Estimates, from a fitted model

# ML-estimated unit-cell parameter c [ångströms]; ML-estimated bulk modulus B [gigapascals]
V2Sr3As6H6O24 (No. 167) is 13.4, 60
ZnAl2H8 (No. 84) is 6.6, 15
Al6N (R-3m) is 15.4, 90
strontium manganese chloride (SrMnCl4) (No. 88) is 12.0, 32
lithium titanium molybdenum oxide (Li4TiMo4O16) (No. 88) is 9.7, 51
NiSn3O (I4mm) is 12.4, 90
Cs0.8Li0.2Ru4O8 (I4/m) is 6.8, 140
Cs2SmN5O15 (P3221) is 9.5, 20
cesium potassium nickel oxide (Cs1.65K0.35NiO2) (No. 139) is 12.6, 26
Co7Hf3 (P63/mmc) is 10.1, 180
strontium zirconium hafnium nitride (SrZr0.97Hf0.03N2) (No. 166) is 18.9, 160
niobium hafnium palladium nitride (NbHfPdN) (No. 194) is 11.5, 220
Fe3.6Ge0.4 (P63/mmc) is 4.39, 140
intermetallic Gd0.33Y0.67PtMg (No. 189) is 4.88, 90
aluminum gallium hydride (Al0.1Ga0.9H3) (No. 167) is 12.3, 11
Rb0.3Cs0.7AsF6 (R-3) is 10.5, 10